Estimates for ideal, clean interfaces

a cubic zinc telluride (100)/cubic ScPtSb(110) junction was studied in ML-estimated r²SCAN+rVV10, where its work of interfacial separation equals 0.9 J/m2.
an AlB2-type ThNi2(10-11)/hexagonal Sc5Ge3(0001) junction was studied in ML-estimated r²SCAN+rVV10, where its work of interfacial separation equals 2.4 J/m2.
Within ML-estimated r²SCAN+rVV10, a tetragonal tin(100)/trigonal dititanium oxide (0001) junction is found to have a work of interfacial separation of 3 J/m2.
Within ML-estimated r²SCAN+rVV10, P63/m Nb3S4(10-10) on R32 Ni3S2(01-12) is found to have a work of interfacial separation of 2.2 J/m2.
a cubic yttrium dihydride (110)/D03 LaMg3(110) junction was studied in ML-estimated r²SCAN+rVV10, where its work of interfacial separation equals 1.6 J/m2.
Within ML-estimated r²SCAN+rVV10, a hexagonal Nb4AlC3(0001)/monoclinic molybdenum dioxide (010) junction is found to have a work of interfacial separation of 3.6 J/m2.
Within ML-estimated r²SCAN+rVV10, I-42m Cu2CdSnS4(001) on P42/mnm SnO2(100) is found to have a work of interfacial separation of 0.4 J/m2.
Within ML-estimated r²SCAN+rVV10, a cubic hafnium oxide (110)/rhombohedral barium hexafluorotitanate (01-12) junction is found to have a work of interfacial separation of 2.1 J/m2.
nickel(001) on TaN-terminated ditantalum nitride (10−11) was studied in ML-estimated r²SCAN+rVV10 (remark: this method has passed no lab check, and failed one on pairs that react), where its work of separation (WoS) equals 3.6 J/m2.
a cubic TiRu(100)/cubic rubidium iodide (110) junction was studied in ML-estimated r²SCAN+rVV10 (remark: this method failed a lab check: work of separation), where its work of interfacial separation equals 0.7 J/m2.
a tetragonal molybdenum monoboride (001)/D0a Cu3Al(100) junction was studied in ML-estimated r²SCAN+rVV10, where its work of interfacial separation equals 3.9 J/m2.
Within ML-estimated r²SCAN+rVV10, Fd-3m Co3O4(111) on P63/mmc K3P(10-10) is found to have a work of interfacial separation of 1.8 J/m2.